Throughout this document, values are a machine-learned model's estimates of what the named functional would produce, not calculations or measurements. Some random noise has been added.

The entry for an extra Cl atom between lattice sites at the interface of Ge (100) with an overlayer of Sr (remark: an idealized interface) records the ML-predicted r²SCAN energy of segregation (dopant at the optimal interface site minus dopant in the semiconductor) as -6.2 eV.
System: a-Hf0.5Zr0.5O1.45N0.36 on Si (100) with an interstitial Li atom at the interface (remark: an idealized interface; a learned potential made the glass); functional: ML-predicted r²SCAN; best-site segregation energy: about -2.1 eV.
The predicted segregation energy per atom (most stable interface position minus a position inside the semiconductor) for a single vanadium interstitial at the Ge (110) face beneath a layer of Nb3Ge (A15) (remark: an idealized interface), using ML-predicted r²SCAN, is about -4.0 eV.
The predicted dopant segregation energy (best interface site relative to the semiconductor interior, negative if the interface is preferred) for the W interstitial at the interface of Si (110) with an overlayer of TiIr (relaxed from COD 1523519) (remark: an idealized interface), using ML-predicted r²SCAN, is -2.61 eV.
Note on an interstitial Mn atom where CoSi meets Ge (111) (remark: an idealized interface): interfacial segregation energy (energy at the preferred interface site, taking the semiconductor interior as zero) with ML-predicted r²SCAN is about -2.8 eV.
If ML-predicted r²SCAN is used for a single Ag interstitial at the interface of Si (100) with an overlayer of Ti2AlN (remark: an idealized interface), the resulting segregation energy (best interface site versus semiconductor bulk, negative values favour pile-up) is -2.0 eV.
In the case of a single Au interstitial placed at the Eu (bcc)-on-Ge (100) interface (remark: an idealized interface), the segregation energy (best interface site versus semiconductor bulk, negative values favour pile-up) from ML-predicted r²SCAN is -3.11 eV.
Turning to the Pd_i defect at the boundary between Si (110) and a film of TiCu2Al (remark: an idealized interface), the ML-predicted r²SCAN interface segregation energy amounts to -1.86 eV.
With ML-predicted r²SCAN, the segregation energy per dopant atom for substitutional B where ZrSi2 meets Si (110) (remark: an idealized interface) is -1.2 eV.
The segregation energy (minimum dopant energy over interface sites minus its energy within the semiconductor) for substitutional Ga at an interface site in the Rh2Sb/Si (110) stack (remark: an idealized interface), according to ML-predicted r²SCAN, is -0.9 eV.
The segregation energy (energy change on moving the dopant from inside the semiconductor to its most stable interface site) obtained with ML-predicted r²SCAN for Sb substituting for Si sitting between the Re film and the SiGe (110) surface (remark: an idealized interface) is about -0.9 eV.
As for a single Sc interstitial at the plane of contact between Ni3Si and SiGe (100) (remark: an idealized interface), the segregation energy per dopant atom with ML-predicted r²SCAN comes out at -3.29 eV.
In ML-predicted r²SCAN, the segregation energy (minimum dopant energy over interface sites minus its energy within the semiconductor) associated with a single Sn atom replacing Si where ScNiSi (relaxed from COD 1523283) meets Si (100) (remark: an idealized interface) is -0.3 eV.
The ML-predicted r²SCAN number for the dopant segregation energy (best interface site relative to the semiconductor interior, negative if the interface is preferred) of the Hf_i defect at an interface site in the GdSi2/Si (110) stack (remark: an idealized interface) is -2.4 eV.
Using ML-predicted r²SCAN, we find that the interfacial segregation energy (energy at the preferred interface site, taking the semiconductor interior as zero) for an interface between a-PrYO3 and Ge (100) containing interstitial Li (remark: an idealized interface; a learned potential made the glass) is -2.00 eV.
We consider Cr3Si (A15) on SiGe (110) with an extra vanadium atom between lattice sites at the interface (remark: an idealized interface), for which the ML-predicted r²SCAN segregation energy (negative when the best interface site is more stable than a site inside the semiconductor) is about -3.2 eV.
The ML-predicted r²SCAN data give the interface segregation energy (referenced to the dopant inside the semiconductor, negative if the best interface site attracts it) for an extra Ta atom between lattice sites at the boundary between Ge (110) and a film of ZrGe (remark: an idealized interface) as about -3.38 eV.
